ML-r2SCAN with HSE06 band edges predicts that the YPb2/β-Ga2O3(100) interface (remark: this method failed a lab check) has an electron barrier height of 0.09 eV. ML-DFT-r2SCAN gives crystalline Al/a-SiO2 (remark: a learned potential made the glass) a W_sep (unrelaxed) of 0.87 J m-2. ML-r2SCAN+rVV10, quasi-harmonic to first order gives monoclinic Sr3Al2Bi4 intermetallic in C2/c an α_V/3 at 300 K (r2SCAN) of 14.1 ppm/°C. ML-BEEF-vdW, on RPBE's structures gives the cubic copper germanide(331) surface in Fm-3m a ΔE_ads of H* (DFT, BEEF-vdW) of -0.10 eV. ML-r2SCAN with HSE06 band edges predicts that the PdPb2/Si(110) interface (remark: this method failed a lab check) has an electron barrier height of 0.65 eV. ML-DFT-HSE06 gives triclinic Ge4SbTeAu3S6 in P1 an estimated band gap of 1.53 eV. ML-DFT-r2SCAN predicts that Tl4CaMgO8 in R3m has a ΔH_f of -1.40 eV atom⁻¹. ML-DFT-r2SCAN gives the orthorhombic bismuth tungstate(100) surface in Cmce a surface energy γ of 0.67 J m-2.